Zr92P8 amorphous alloy
functional: ML-r²SCAN
remark: a learned potential made the glass; the modulus is about 15% above a fully relaxed glass's
Young's modulus: 76 GPa

Fe60Co17W13B10 amorphous alloy
functional: ML-r²SCAN
remark: a learned potential made the glass; the modulus is about 15% above a fully relaxed glass's
Young's modulus: 168 GPa